## InGaSb (In content 12.5%)/In0.1875Al0.75Ga0.0625As0.625Sb0.375, coherently strained to (110)-oriented InP
ML-HSE06+SOC results
remark: this method failed a lab check
CBO (second layer relative to the first layer): 0.28 eV

## ZnSeTe (Te content 62.5%)/In0.3125Al0.6875As0.9375Sb0.0625, coherently strained to (001)-oriented InP
ML-HSE06+SOC results
remark: this method failed a lab check
CBO (second layer relative to the first layer): -0.20 eV

## InAsP (P content 68.75%)/CdSe, coherently strained to (001)-oriented AlAs0.125Sb0.875
ML-HSE06+SOC results
remark: this method failed a lab check
CBO (second layer relative to the first layer): -0.02 eV

## InAlSb (In content 43.75%)/InAlP (In content 68.75%), coherently strained to (001)-oriented InAs
ML-HSE06+SOC results
remark: this method failed a lab check
CBO (second layer relative to the first layer): -0.55 eV